{"formula": "ScZn₄Ge₂", "sg": "Pnma, orthorhombic", "xc": "ML-r²SCAN", "shear modulus [GPa]": 35.3}
{"formula": "bilayer TaCoTe4", "xc": "ML-r²SCAN+rVV10", "remark": "this method failed a lab check", "work of separation [J/m²]": 0.357}
{"formula": "non-crystalline Ti₀.₇₄Ta₀.₂₆O₂.₁₃", "xc": "ML-r²SCAN+rVV10", "remark": "a learned potential made the glass", "density [g/cm³]": 5.18}
{"formula": "ZnF₂", "sg": "Fd3̄m, cubic", "xc": "ML-PBEsol+U", "electronic permittivity": 2.34}
{"formula": "Se₄Sn₃Pd", "sg": "R3̄m, rhombohedral", "case": "(112̄0) surface plane", "xc": "an ML model of the study of adsorption in HSE06 (starting from r²SCAN's structures)", "adsorption energy of S by HSE06 [eV]": 0.32}
{"formula": "non-crystalline Ge₀.₁₅Si₀.₁₁Sb₀.₄Se₀.₃₄", "xc": "ML-HSE", "remark": "a learned potential made the glass", "estimated gap without tail states [eV]": 1.53}
{"formula": "BaNb₂O₆", "sg": "P3̄1m, trigonal", "xc": "ML-r²SCANh", "remark": "without LO-TO splitting", "top optical phonon [cm⁻¹]": 745}
{"formula": "CsLiSnO₃", "sg": "Cmcm, orthorhombic", "case": "(010) surface plane", "xc": "ML-r²SCAN+rVV10", "ionization potential [eV]": 3.35}